Surrogate-model predictions

K(110) bonded to Li₂CO₃(001) by ML-r²SCAN+rVV10 (remark: this method failed a lab check) => work of separation 0.19 J m⁻²
tetragonal Sr₂GeS₄ (space group I4/mmm), paired Ge-on-Sr and Sr-on-Ge antisites, charge: 0 by ML-DFT-r2SCAN => ΔE for site exchange of a nearby atom pair 3.27 eV
F in Ni at 750 K by ML-DFT-r2SCAN => segregation free energy at grain boundaries (ΔF_seg) -1.43 eV
triclinic TeNiO₃ (space group P1̄), paired Te-on-Ni and Ni-on-Te antisites, charge: 0 by ML-r²SCAN+U => ΔE for site exchange of a nearby atom pair 3.23 eV